Ti₆CZr (R3̄m); ML-r2SCAN; absorptive part of the interband relative permittivity at 1.25 eV 28.7
I4/mmm Ba₂ZrO₄(001)/Fm3̄m Cu(110), coincidence cell 4; ML-r2SCAN+rVV10; shortest nearest-neighbor distance across the interface 1.94 Å
Mg2Al3Si5 (Pm); ML-r2SCAN; vibrational free energy at 1000 K -288 meV atom⁻¹
B20 TcSi; ML-r2SCAN; magnetic moment per atom 0.000 Bohr magnetons per atom